Estimates for ideal, clean interfaces

surrogate r2SCAN+rVV10 run on Cmc21 Ge2ON2(110) on Pnma Ca2GeO4(010) finished: work per unit area to separate the interface into two free surfaces = 1.98 J/m^2
surrogate r2SCAN+rVV10 run on L-Mg2NF (001) grown on cubic BaSnO3 (100) finished: work per unit area to separate the interface into two free surfaces = 3.15 J/m^2
surrogate r2SCAN+rVV10 run on rhombohedral NiS (02-21) grown on cubic BaSnO3 (110) (remark: this method failed a lab check: work of separation) finished: work per unit area to separate the interface into two free surfaces = 1.22 J/m^2
surrogate r2SCAN+rVV10 run on tetragonal TiH2 (112) grown on face-centered cubic Pb (111) finished: work per unit area to separate the interface into two free surfaces = 1.34 J/m^2
surrogate r2SCAN+rVV10 run on cubic Ge (100) grown on M'-type GdTaO4 (010) finished: work per unit area to separate the interface into two free surfaces = 0.57 J/m^2
surrogate r2SCAN+rVV10 run on antiperovskite Ti3AlC (100) grown on tetragonal Mo3B2 (201) finished: work per unit area to separate the interface into two free surfaces = 4.22 J/m^2
surrogate r2SCAN+rVV10 run on Cd (0001)/Al-terminated 211 MAX-type Ti2AlC (0001) (remark: this method has passed no lab check, and failed one on pairs that react) finished: reversible work per unit area to separate the interface into two free surfaces = 1.39 J/m^2
surrogate r2SCAN+rVV10 run on P21/m Ta2Se3(10-1) on P-6m2 WC(10-10) finished: work per unit area to separate the interface into two free surfaces = 0.61 J/m^2
surrogate r2SCAN+rVV10 run on cubic FeSi (110) grown on monoclinic BaBiO3 (111) finished: work per unit area to separate the interface into two free surfaces = 2.83 J/m^2
surrogate r2SCAN+rVV10 run on P63/mmc Na3As(0001) on Pnnm FeAs2(010) finished: work per unit area to separate the interface into two free surfaces = 0.6 J/m^2
surrogate r2SCAN+rVV10 run on cubic CsAu (110) grown on tetragonal LaOBr (001) finished: work per unit area to separate the interface into two free surfaces = 0.28 J/m^2
surrogate r2SCAN+rVV10 run on cubic LaCd (100) grown on monoclinic Ni3Sn4 (001) finished: work per unit area to separate the interface into two free surfaces = 2.44 J/m^2
surrogate r2SCAN+rVV10 run on trigonal Ta2C (0001) grown on hexagonal ZnO (10-10) (remark: this method failed a lab check: work of separation) finished: work per unit area to separate the interface into two free surfaces = 3.37 J/m^2
surrogate r2SCAN+rVV10 run on Ir(111) on HfN(110) (rock salt structure) (remark: this method has passed no lab check, and failed one on pairs that react) finished: reversible work per unit area to separate the interface into two free surfaces = 4.26 J/m^2
surrogate r2SCAN+rVV10 run on monoclinic AlGa3N4 (010) [wurtzite (11-20)] grown on kesterite-type Cu2ZnSnS4 (100) finished: work per unit area to separate the interface into two free surfaces = 1.08 J/m^2
surrogate r2SCAN+rVV10 run on orthorhombic YSi (111) grown on hexagonal Mo2GaC (10-12) finished: work per unit area to separate the interface into two free surfaces = 2.73 J/m^2